Surrogate-model predictions

formula & method & remark & ideal work of separation (W$_{sep}$) [J m⁻²] \\
\hline
R$\bar{3}$m Y$_2$C(0001) grown on R$\bar{3}$m RbHoS$_2$(0001) & ML-estimated r2SCAN+rVV10 & this method failed a lab check: work of separation & 0.21 \\
C2/m TiO(20$\bar{1}$) grown on Fm$\bar{3}$m SnF$_3$(100) & ML-estimated r2SCAN+rVV10 & this method failed a lab check: work of separation & 2.22 \\
I4/mcm Co2B(101) on Pm-3m FeRh(100) & ML-estimated r2SCAN+rVV10 & - & 4.81 \\
Imm2 Cu2GeTe3(121) on Fm-3m Li2Se(110) & ML-estimated r2SCAN+rVV10 & this method failed a lab check: work of separation & 0.4 \\
Pm$\bar{3}$m SrTiO$_3$(110) grown on Pbam Bi$_2$Al$_4$O$_9$(100) & ML-estimated r2SCAN+rVV10 & - & 0.36 \\
Pm$\bar{3}$m LaB$_6$(111) grown on Pnma Ni$_3$B(010) & ML-estimated r2SCAN+rVV10 & - & 3.52 \\
Pm-3m TbHg(100) on Fm-3m Cs2ZrCl6(100) & ML-estimated r2SCAN+rVV10 & this method failed a lab check: work of separation & 0.48 \\
F$\bar{4}$3m TiCoSb(110) grown on P4/nmm LaCuOSe(100) & ML-estimated r2SCAN+rVV10 & - & 1.54 \\